Estimates, from a fitted model

Columns: ML-estimated α_L [10⁻⁶/K]; ML-estimated bulk modulus K [GPa]
Fe(CN)2: 7.2 49.5
InSeSn: 11.0 32.4
Zr0.87Sc0.13S3: 11.4 40.6
Ti2AlO0.31N0.69: 9.2 173
Sc2CS: 9.9 130
Zr3.66Sn0.34: 8.9 94
GdIS: 15.8 27.4
CdFe2Ni6O20P4: 7.9 138
NSeZr2: 9.2 167
HfS1.02Se0.98: 12.3 37.5
CsGaO4Si: 11.9 46.7
InNbOTi (P63/mmc): 10.3 153
Rb4Al4Si9.5Ge9.5: 12.2 59
Cu4N: 14.3 121
As3H6O6Yb: 14.9 33.0
Sb0.6Bi0.4: 12.3 38.1
NiGeO3 (R-3): 8.9 210
Ba24Si136: 10.2 80
GaHo3Ta: 9.7 70
GeInIr2: 10.2 188
W2AlAu3O12: 9.5 73
Ho0.95Dy0.05: 10.5 41.5
Ba3Ge3In7LiSe20: 11.3 32.6
O7Sc2Sn2: 8.3 206
AlScSe2: 14.7 53
Lu2Pt: 11.6 95
CrLaO6Se: 7.3 138
Eu2.4Nd0.6FeO: 18.0 46.7
HoKO2: 13.2 86
Bi6I7: 27.9 16.3
C4Co2Mg: 8.5 163
Hf2RhSe: 9.1 146